# Properties predicted by machine learning for real and hypothetical materials (not first-principles results)

When CaCuAl2 (Cmcm) is calculated with ML-PBEsol, the resistivity ρ at 300 K is 12.0 μΩ·cm.
When HfRu4Al3 (Pmmm) is calculated with ML-r2SCAN, the resistivity ρ at 300 K is 14.2 μΩ·cm.
We ran ML-r2SCAN on Ho2MnGa3Ni3Os (C2/m) and found that its resistivity ρ at 300 K is 73 μΩ·cm.
When TaNbV3Ge (P63mc) is calculated with ML-r2SCAN, the resistivity ρ at 300 K is 87 μΩ·cm.